- VNi<sub>2</sub>P (space group Fm-3m): ML-r2SCAN wavelength at the reflectance minimum 631 nm
- Mg8Sc7TaAl16 (space group C2/m): ML-r2SCAN wavelength at the reflectance minimum 512 nm